Neural-network predictions for real and hypothetical materials.

compound  space group  system  method  remark  result
amorphous Al0.8Si0.2O0.64N0.64/Ge gate stack  -  -  ML-r2SCAN with hybrid band edges  a learned potential made the glass; this method failed a lab check  electron tunneling barrier 2.37 eV
a-SiO2/a-HfO2 interface with Lu–Nd oxide interlayer (cation ratio 50:50)  -  -  ML-r²SCAN  a learned potential made the glass; this method failed a lab check; the HfO2 is largely crystalline  ΔV_th -0.416 V
a-Te-Ge-Si-S (30 at.% Ge, 16 at.% Si and 16 at.% S, balance Te)  -  -  ML-r2SCAN+D3  a learned potential made the glass  formation energy -0.06 eV atom⁻¹
B2 ErMg (100)/tetragonal ScVO4 (101)  -  -  ML-r2SCAN+rVV10 with HSE06 band edges  this method failed a lab check; 4f levels left out  electron barrier height 0.23 eV
CuPd (110)/CeO2 (110) interface  -  -  ML-r2SCAN+rVV10 with HSE06 band edges  -  electron barrier height 1.07 eV
HgMnTe2  F-43m  (111) surface  ML-r2SCAN+rVV10  -  surface energy per unit area 0.41 J m⁻²
Hf2Te11  P6_3/mcm  -  ML-r2SCAN+D4  -  rigidity modulus 11.2 GPa
La6Fe3Ni3Ge8P4  R3m  -  ML-r²SCAN  -  ΔH_f -0.83 eV atom⁻¹
amorphous Cu59P36Ge5 oxide  -  -  ML-r²SCAN  a learned potential made the glass  dielectric constant κ (static) 8.7
RbAgWS4  I-4  (120) surface  ML-r2SCAN+rVV10  -  valence band maximum below the vacuum level 5.58 eV
Pb5ZrHf4O15  Cmm2  aluminum on the zirconium site  ML-HSE  further charges may be stable  acceptor ionization energy (-/0) 0.25 eV
GeSe monolayer on a CoSi2 (110) electrode  -  -  ML-r2SCAN+rVV10 with HSE06 band edges  this method failed a lab check  electron barrier height 1.11 eV
Ca16S15I  I-43m  -  ML-r2SCANh  -  ΔH_f -2.31 eV atom⁻¹
a-As-Ge-S (28 at.% Ge and 25 at.% S, balance As)  -  -  ML-r2SCAN+rVV10  a learned potential made the glass  volumetric mass density 4.24 g cm⁻³
Zr8Co2Zn  C2/m  (001) surface  ML-RPBE  -  work function Φ 3.56 eV
double perovskite Ca2InNbO6  -  -  ML-r²SCAN  -  m_e* 1.46 m0